ML-r²SCAN+U gives Ca2FePaO6 in Fm-3m an electron effective mass m* of 11 m_0.
ML-r²SCAN gives a single gold impurity atom in body-centered cubic niobium an enthalpy of solution from the pure element of -0.7 eV.
ML-r²SCAN+rVV10 predicts that Si7H7NO5Dy in P-1 has a compression modulus of 27 GPa.
ML-r²SCAN, quasi-harmonic to first order predicts that Pt5IrBi2 in Pnma has an α_V/3 at room temperature (r2SCAN) of 12 10⁻⁶/K.
ML-r²SCAN predicts that a (211)-oriented surface of cadmium germanium arsenide (CdGeAs2) in I-42d has a surface energy σ of 0.6 J/m^2.
ML-r²SCAN predicts that CaZnSi2O6 in C2/c (remark: without LO-TO splitting) has a maximum zone-center phonon frequency (no LO-TO splitting) of 1034 cm⁻¹.
ML-r²SCAN+rVV10 predicts that TlTaOI4 in C2 has an effective mass of a hole (m*_h) of 0.6 m_0.
ML-r²SCAN and r²SCAN+rVV10 gives Mg3Zn3Hg3SeS8 in P63/mmc a high-frequency dielectric constant ε_∞ of 5.9.
ML-r²SCAN gives a-GeTaON (32.9 at.% Ge, 1.4 at.% Ta, 58.5 at.% O and 7.2 at.% N) (remark: a learned potential made the glass) a form. energy of -2.0 eV atom⁻¹.
ML-r²SCANh gives MgInGaSnN4 in Pc a static dielectric constant of 10.
ML-r²SCAN+rVV10 predicts that Rb8Sr3ZrS16 in Pbca (remark: without LO-TO splitting) has a maximum zone-center phonon frequency (no LO-TO splitting) of 512 cm⁻¹.
ML-r²SCAN+U+rVV10 predicts that CuMgNi2O4 in C2/m has a modulus of rigidity of 93 GPa.
an ML model of a dielectric-dependent hybrid+SOC predicts that BiGaO3/CaZr0.25Sn0.75O3 on SrTiO3(001) (remark: this method failed a lab check) has a VBO (BiGaO3 relative to CaZr0.25Sn0.75O3) of 1.6 eV.
ML-r²SCAN predicts that AgScSe2 in Cm (remark: without LO-TO splitting) has a maximum zone-center phonon frequency (no LO-TO splitting) of 258 cm⁻¹.
ML-r²SCAN+rVV10 with HSE06 band edges predicts that CuInTe2(001) [I-42d] on MgTe(10-10) [P63mc] has a VBO (CuInTe2 relative to MgTe) of 0.9 eV.
ML-r²SCAN gives a (001)-oriented surface of Cs2Na2V3B12Mo3 in P1 a work function of 2.2 eV.
ML-r²SCAN+rVV10, without spin-orbit coupling, averaged at 300 K, over all directions gives Rb2Ge2S5 in I-42m a ⟨m_h*⟩ of 3 m_0.
ML-r²SCAN+rVV10 with HSE06 band edges gives a film of TiGe2(010) [Fddd] on Pb2ZrTiO6(110) [I4mm] [perovskite (100)] (remark: this method failed a lab check) a Schottky barrier to the conduction band of 1.0 eV.
ML-GW (G0W0@r²SCAN) predicts that Al2HfO5 in Pnma has a predicted bandgap of 6.8 eV.
ML-r²SCAN gives the (012) surface of Er3GaS6 in Pnnm (remark: 4f levels left out) an ionization potential (IP) of 5.8 eV.
an ML model of a dielectric-dependent hybrid+SOC gives a SrTiO3/YScO3 heterostructure on PrScO3(001) (remark: this method failed a lab check) a CBO (YScO3 relative to SrTiO3) of 2.8 eV.
ML-HSE06 gives NiPtF6 in P1 a high-frequency dielectric constant ε_∞ of 2.9.
ML-r²SCAN gives TcTl/a-ZrO2 (remark: a learned potential made the glass) an unrelaxed W_sep of 0.4 J/m^2.
ML-r²SCAN gives the (101) surface of Y3Pt in Pnma a surface energy σ of 1.1 J/m^2.
ML-r²SCAN+rVV10 predicts that a (110)-oriented surface of Y4N2S3 in P21/c (from the bulk band edges) has an ionization potential (IP) of 5.0 eV.
ML-r²SCAN predicts that Ni3Y/a-HfO2, interfacial oxygen 7 nm⁻² (remark: a learned potential made the glass) has an unrelaxed W_sep of 3.5 J/m^2.
ML-r²SCAN predicts that Na3WO4 in C2/m has an effective mass of a hole (m*_h) of 15 m_0.
ML-HSE06 gives a (31-2)-oriented surface of Co2La2Cu3MoO12 in C2/m (from the bulk band edges) an ionization potential (IP) of 6.5 eV.
ML-r²SCAN predicts that Sr3Mg3Ta2NbGa3O18 in P-1 has a modulus of rigidity of 64 GPa.
ML-r²SCAN+rVV10 predicts that K3OI(110) [Pm-3m] on a Mg3Hf6O11(11-20) [P-3m1] substrate (remark: this method failed a lab check) has an ideal work of separation of 1.4 J/m^2.
ML-r²SCAN predicts that Sc15NbAs7 in P3 has a compression modulus of 88 GPa.
ML-r²SCAN with HSE06 band edges predicts that N incorporated on the O sublattice (N_O) in Hf7ZrO16 in P-1 (remark: further charges may be stable) has a (-/0) thermodynamic transition level above the valence band edge of 1.7 eV.